Machine-learning estimates for known or invented materials

CoSi$_2$/diamond(111) interface
functional: ML-r2SCAN with HSE06 band edges
remark: this method failed a lab check
electron barrier: 4.51 eV